Surrogate-model predictions for possibly hypothetical materials:

Compound, Symmetry, Functional, ρλ along the most favorable axis [×10⁻¹⁶ Ω m²]
Ca2Co3Rh2B4, Fmmm, ML-DFT-r2SCAN, 16
BaAg6Zn4, "P-6, hexagonal", ML-DFT-r2SCAN, 12
CuFeRuRh, "Pmmm, orthorhombic", ML-DFT-r2SCAN, 8
YHf2Re6, P63/mmc, ML-DFT-r2SCAN, 13
Hf2NbHgB4, P3m1, ML-DFT-r2SCAN, 15
BiTa2C6, "P6/mmm, hexagonal", ML-DFT-r2SCAN, 12
Mg6NiCu5, Cmmm, ML-DFT-r2SCAN, 9
MgCoIr, "Imma, orthorhombic", ML-DFT-r2SCAN, 10